Values estimated by a neural network for real and hypothetical materials (not simulated directly).

ML-DFT-r2SCAN gives TiCo7 (space group Fm-3m) a Drude plasma energy ħΩ_p of 4.23 eV.
ML-DFT-r2SCAN gives Sc4Hf5Ge6 (space group Cmc2_1, #36) a Drude plasma energy ħΩ_p of 2.10 eV.
ML-DFT-r2SCAN gives Y4Ga3SiNi6 (space group C2/m, #12) a Drude plasma energy ħΩ_p of 3.16 eV.
ML-DFT-r2SCAN predicts that Ta2Al3Co2Ag (space group Fm-3m) has a Drude plasma energy ħΩ_p of 1.94 eV.
ML-DFT-r2SCAN gives Sc21In21Cu14Pd9Au3 (space group P-62m, #189) a Drude plasma energy ħΩ_p of 2.52 eV.
ML-DFT-r2SCAN predicts that SrCa2MgZrRh2 (space group I4/mmm) has a Drude plasma energy ħΩ_p of 2.85 eV.
ML-DFT-r2SCAN predicts that Sc4CuS2 (space group R-3m, #166) has a Drude plasma energy ħΩ_p of 2.56 eV.
ML-DFT-r2SCAN gives Ba2Rh5BeC2 (space group Pnma) a Drude plasma energy ħΩ_p of 2.74 eV.
ML-DFT-r2SCAN gives Sc8Sn3Se4S (space group R-3m, #166) a Drude plasma energy ħΩ_p of 3.20 eV.
ML-r2SCAN+rVV10 predicts that Ba4Sr5Zn2 (space group P2/m, #10) has a Drude plasma energy ħΩ_p of 1.46 eV.
ML-DFT-r2SCAN predicts that Nb3VSnC13 (space group R-3m, #166) has a Drude plasma energy ħΩ_p of 3.54 eV.
ML-DFT-r2SCAN predicts that Si3NiAs8Pd25 (space group Cmcm, #63) has a Drude plasma energy ħΩ_p of 2.81 eV.
ML-r2SCAN+rVV10 predicts that Y6InGe2Se3 (space group C2/m) has a Drude plasma energy ħΩ_p of 2.49 eV.
ML-DFT-r2SCAN predicts that AgBiTeO6 (space group P-31c, #163) has a Drude plasma energy ħΩ_p of 0.70 eV.
ML-DFT-r2SCAN predicts that YMn2BC (space group Cmcm, #63) has a Drude plasma energy ħΩ_p of 2.08 eV.
ML-DFT-r2SCAN gives Sr2CaYO6 (space group P2_1/c, #14) a Drude plasma energy ħΩ_p of 0.70 eV.
ML-DFT-r2SCAN predicts that Ta8Nb12Ge5C10Se5 (space group Pm, #6) has a Drude plasma energy ħΩ_p of 3.35 eV.
ML-DFT-r2SCAN gives La6RhSe5 (space group C2/m, #12) a Drude plasma energy ħΩ_p of 1.77 eV.
ML-DFT-r2SCAN gives Co3Ga2Ge2 (space group R-3m, #166) a Drude plasma energy ħΩ_p of 3.67 eV.
ML-r2SCAN+rVV10 predicts that Y6ZrSbTe4Se2 (space group Pmn21) has a Drude plasma energy ħΩ_p of 2.44 eV.
ML-DFT-r2SCAN gives Ca2RhInN (space group P4/mmm, #123) a Drude plasma energy ħΩ_p of 4.94 eV.
ML-DFT-r2SCAN predicts that Li4LaAg5 (space group P4/mmm, #123) has a Drude plasma energy ħΩ_p of 5.25 eV.
ML-DFT-r2SCAN gives NbV2GeN (space group P4/mmm, #123) a Drude plasma energy ħΩ_p of 3.75 eV.
ML-DFT-r2SCAN predicts that Re4As5S4 (space group F-43m) has a Drude plasma energy ħΩ_p of 1.19 eV.
ML-DFT-r2SCAN gives Ta8Nb3W2 (space group P-1, #2) a Drude plasma energy ħΩ_p of 5.54 eV.
ML-DFT-r2SCAN gives YPt2Sn (space group P6_3/mmc, #194) a Drude plasma energy ħΩ_p of 4.93 eV.
ML-DFT-r2SCAN predicts that MgNi4Ag (space group F-43m, #216) has a Drude plasma energy ħΩ_p of 4.63 eV.
ML-DFT-r2SCAN predicts that Sr2Sc2Sn2O (space group I4/mmm, #139) has a Drude plasma energy ħΩ_p of 1.02 eV.
ML-DFT-r2SCAN gives Au2CrGa (space group C2/m, #12) a Drude plasma energy ħΩ_p of 4.42 eV.
ML-DFT-r2SCAN gives Na4YAg2 (space group P2_1/m, #11) a Drude plasma energy ħΩ_p of 3.03 eV.
ML-DFT-r2SCAN predicts that Sc6NiGe2Ru3 (space group P2/c, #13) has a Drude plasma energy ħΩ_p of 2.99 eV.
ML-DFT-r2SCAN gives W2CoB2 (space group Immm) a Drude plasma energy ħΩ_p of 4.44 eV.